| crystal | space group | system | functional | remark | result |
|---|---|---|---|---|---|
| Ti2Rh12Si7 | P-6 | - | ML-r2SCAN meta-GGA | - | least unscreened plasma energy over polarisations 1.32 eV |
| monoclinic SnLa6S4 | P2/m, monoclinic | - | ML-r²SCAN+rVV10 | - | estimated band gap with spin-orbit coupling 0.00 eV |
| tetragonal SnSc2O5 | P42/mmc, tetragonal | - | ML-r2SCAN meta-GGA | - | Young's modulus 144 GPa |
| rhombohedral Ge3Zr2Mo2 | R-3m, rhombohedral | - | ML-r2SCAN meta-GGA | - | reflectance (450 nm) 49.7 % |
| monoclinic Li3F | P21/m, monoclinic | - | ML-r2SCAN meta-GGA | - | reflectance (550 nm) 71.7 % |
| cryolite-type NiNa3F6 | - | - | ML-r²SCAN+U | - | distance to the next conduction band of its spin 0.00 eV |
| hexagonal GaS | P-6m2, hexagonal | N_S center, in the growth that favours it most | ML-r²SCAN+rVV10 with HSE06 band edges | further charges may be stable | formation energy with Fermi level at valence band top (charge -1) 2.69 eV |
| monoclinic Mo2AgVAs2H2O14 | C2/c, monoclinic | - | ML-r²SCAN+U+rVV10 | - | estimated least direct gap 1.87 eV |
| Ag5Se2S | Imm2 | - | ML-r2SCAN meta-GGA | - | hydrostatic bulk modulus 52 GPa |
| triclinic OsFrH2Br8 | P-1, triclinic | - | ML-r²SCAN+rVV10 shifted to the HSE06 gap | - | birefringence at 589 nm 0.63 |
| Ba5Ge2 | C2/c | - | ML-r2SCAN meta-GGA | - | mean interband ε2 from 800 to 2500 nm 13.7 |
| hexagonal SnRh3Fe3CoO12 | P63mc, hexagonal | - | ML-r²SCAN+U | - | largest atomic moment 3.84 μB |